amorphous Si61Sr32Al7 oxide
functional: ML-DFT-r2SCAN
remark: a learned potential made the glass
predicted E$_{g}$ (with band tails): 4.34 eV

a-(SiO$_{2}$)$_{0.547}$(La$_{2}$O$_{3}$)$_{0.163}$(SrO)$_{0.291}$
functional: ML-DFT-HSE06
remark: a learned potential made the glass
predicted E$_{g}$ (with band tails): 5.53 eV

amorphous Si38Sc27Ta25Al10 oxynitride with 23% N
functional: ML-DFT-HSE06
remark: a learned potential made the glass
predicted E$_{g}$ (with band tails): 3.97 eV

a-Si$_{0.53}$Mg$_{0.47}$O$_{1.094}$N$_{0.291}$
functional: ML-DFT-r2SCAN
remark: a learned potential made the glass
predicted E$_{g}$ (with band tails): 3.42 eV

amorphous As43La43Al14 oxynitride with 10% N
functional: ML-DFT-r2SCAN
remark: a learned potential made the glass
predicted E$_{g}$ (with band tails): 3.36 eV

a-Si$_{15}$Sb$_{5}$Se$_{80}$
functional: ML-DFT-HSE06
remark: a learned potential made the glass
predicted band gap excluding tail states: 2.29 eV

a-Si$_{6}$As$_{8}$S$_{86}$
functional: ML-r2SCAN+D3
remark: a learned potential made the glass
predicted band gap excluding tail states: 2.46 eV

amorphous S97La3 oxide
functional: ML-DFT-HSE06
remark: a learned potential made the glass
predicted E$_{g}$ (with band tails): 5.28 eV

a-Ge$_{11}$Sb$_{5}$S$_{84}$
functional: ML-DFT-HSE06
remark: a learned potential made the glass
predicted band gap excluding tail states: 2.91 eV

a-Ga$_{26}$Si$_{26}$Sb$_{8}$Te$_{40}$
functional: ML-r2SCAN+D3
remark: a learned potential made the glass
predicted band gap excluding tail states: 1.35 eV

a-(Sc$_{2}$O$_{3}$)$_{0.38}$(Al$_{2}$O$_{3}$)$_{0.33}$(Y$_{2}$O$_{3}$)$_{0.29}$
functional: ML-DFT-r2SCAN
remark: a learned potential made the glass
predicted E$_{g}$ (with band tails): 4.15 eV

a-Mg$_{0.47}$Si$_{0.43}$Sr$_{0.1}$O$_{1.187}$N$_{0.162}$
functional: ML-DFT-r2SCAN
remark: a learned potential made the glass
predicted E$_{g}$ (with band tails): 3.52 eV

a-Ge$_{23}$As$_{14}$Te$_{18}$S$_{45}$
functional: ML-DFT-HSE06
remark: a learned potential made the glass
predicted band gap excluding tail states: 2.11 eV

a-Si$_{64}$As$_{15}$Sb$_{4}$Te$_{17}$
functional: ML-r2SCAN+D3
remark: a learned potential made the glass
predicted band gap excluding tail states: 1.40 eV

a-Si$_{0.76}$Al$_{0.15}$Sr$_{0.09}$O$_{1.623}$N$_{0.141}$
functional: ML-DFT-r2SCAN
remark: a learned potential made the glass
predicted E$_{g}$ (with band tails): 4.05 eV

amorphous Ge20As11Sb11S58
functional: ML-r2SCAN+D3
remark: a learned potential made the glass
predicted band gap excluding tail states: 2.06 eV

a-Si$_{0.45}$Al$_{0.41}$Ta$_{0.14}$O$_{1.702}$N$_{0.109}$
functional: ML-DFT-HSE06
remark: a learned potential made the glass
predicted E$_{g}$ (with band tails): 4.54 eV

a-(B$_{2}$O$_{3}$)$_{0.51}$(Ta$_{2}$O$_{5}$)$_{0.49}$
functional: ML-DFT-HSE06
remark: a learned potential made the glass
predicted E$_{g}$ (with band tails): 4.79 eV

amorphous As52Mg48 oxide
functional: ML-DFT-r2SCAN
remark: a learned potential made the glass
predicted E$_{g}$ (with band tails): 3.46 eV

a-(SiO$_{2}$)$_{0.63}$(La$_{2}$O$_{3}$)$_{0.212}$(Y$_{2}$O$_{3}$)$_{0.158}$
functional: ML-DFT-HSE06
remark: a learned potential made the glass
predicted E$_{g}$ (with band tails): 5.69 eV

a-(SiO$_{2}$)$_{0.571}$(Ta$_{2}$O$_{5}$)$_{0.229}$(La$_{2}$O$_{3}$)$_{0.15}$(Al$_{2}$O$_{3}$)$_{0.05}$
functional: ML-DFT-r2SCAN
remark: a learned potential made the glass
predicted E$_{g}$ (with band tails): 4.05 eV

amorphous Si59Al41 oxide
functional: ML-DFT-HSE06
remark: a learned potential made the glass
predicted E$_{g}$ (with band tails): 5.81 eV

a-Si$_{19}$Sb$_{17}$S$_{64}$
functional: ML-DFT-HSE06
remark: a learned potential made the glass
predicted band gap excluding tail states: 2.96 eV

amorphous Ge18Ga16Te66
functional: ML-DFT-HSE06
remark: a learned potential made the glass
predicted band gap excluding tail states: 1.33 eV

amorphous Si19Sb4Te56Se21
functional: ML-r2SCAN+D3
remark: a learned potential made the glass
predicted band gap excluding tail states: 1.27 eV

a-Ge$_{30}$As$_{22}$Te$_{8}$Se$_{40}$
functional: ML-r2SCAN+D3
remark: a learned potential made the glass
predicted band gap excluding tail states: 1.36 eV

amorphous Ge49Sb14Si13Se17S7
functional: ML-DFT-HSE06
remark: a learned potential made the glass
predicted band gap excluding tail states: 1.52 eV

a-Si$_{0.36}$Ti$_{0.33}$Al$_{0.31}$O$_{1.483}$N$_{0.241}$
functional: ML-DFT-HSE06
remark: a learned potential made the glass
predicted E$_{g}$ (with band tails): 3.47 eV

a-Al$_{8}$Ge$_{6}$As$_{19}$Se$_{67}$
functional: ML-DFT-HSE06
remark: a learned potential made the glass
predicted band gap excluding tail states: 2.26 eV

amorphous Ga46As11Se30Te13
functional: ML-r2SCAN+D3
remark: a learned potential made the glass
predicted band gap excluding tail states: 1.71 eV

a-(SiO$_{2}$)$_{0.83}$(Al$_{2}$O$_{3}$)$_{0.094}$(Ta$_{2}$O$_{5}$)$_{0.076}$
functional: ML-DFT-r2SCAN
remark: a learned potential made the glass
predicted E$_{g}$ (with band tails): 3.93 eV

a-(SnO$_{2}$)$_{0.54}$(MgO)$_{0.31}$(Y$_{2}$O$_{3}$)$_{0.149}$
functional: ML-DFT-HSE06
remark: a learned potential made the glass
predicted E$_{g}$ (with band tails): 4.04 eV